Surrogate-model predictions for real and hypothetical materials (not simulated directly):

compound	space group	theory	effective mass of electrons [m_e]
RhCrY₆S₁₂	P1̄	ML-r2SCAN	3.5